Crystal & Space group & Functional & Enthalpy of formation [eV per atom] \\
\hline
Re₂Ir₂W₁₁C₉ & Cm & ML-DFT (r2SCAN) & -0.1 \\
Mg₂NbPuO₈ & Cmmm & ML-DFT (r2SCAN) & -2.7 \\
CeIr2Sn2 & P4/nmm & ML-DFT (r2SCAN) & -0.6 \\
ScZr₃N₃ & P6₃/m & ML-DFT (r2SCAN) & -1.7 \\
Dy₂Th₃HgPd₁₂ & P6₃mc & ML-DFT (r2SCAN) & -0.9 \\
Ba₅Co₅O₁₃Br & C2/m & ML-r2SCAN+U & -2.0 \\
MgNb₂S₈ & C2/m & ML-DFT (r2SCAN) & -0.9 \\
SrMg₃Zn & P2₁/m & ML-DFT (r2SCAN) & -0.1 \\
Ni₂Pd₄Pt₃ & I4/mmm & ML-DFT (r2SCAN) & -0.1 \\
ordered In₁.₅Ga₀.₅O₃ & Pnma & ML-DFT (r2SCAN) & -1.9 \\
CaB₂S₄ & I4̄ & ML-r2SCAN+rVV10 & -1.0 \\
Ni₂GaGe₂ & P6₃/mmc & ML-DFT (r2SCAN) & -0.2 \\